Output of a DFT surrogate for real and hypothetical materials:

Compound	Space group	Method	Electron effective mass [m_e]
YSr2F7	I4, tetragonal	ML-r²SCAN	0.68
CaB2TeO6	R-3, rhombohedral	ML-r²SCAN	1.34
BiInZnSe4	Pm, monoclinic	ML-r²SCAN+rVV10	0.31
Cs2ZnTe2	Ibam	ML-r²SCAN	0.77
Bi2B8O15	Pnna, orthorhombic	ML-r²SCAN	1.78
Ga2(PbO3)3·3H2O	R3c, rhombohedral	ML-r²SCAN	0.30
C8H12MgN2O8	P21/c, monoclinic	ML-r²SCAN+rVV10	7.0
Si3Se2S4	Ibam	ML-r²SCAN+rVV10	0.81
Cu2SeO5	C2/c, monoclinic	ML-r²SCAN	2.8
MnP2F12	P-1, triclinic	ML-r²SCAN+U+rVV10	2.34
Y4Sr3O9	R32, rhombohedral	ML-r²SCAN	0.58
LuNa3F6	R3, rhombohedral	ML-r²SCAN	0.56
RaTiN2	C2/m	ML-r²SCAN+rVV10	0.71
La3PaS7	Cmcm	ML-r²SCAN+rVV10	7.6
VCd3O8	P63mc, hexagonal	ML-r²SCAN+U	13.1
Sc5AgS8	F-43m, cubic	ML-r²SCAN+rVV10	0.83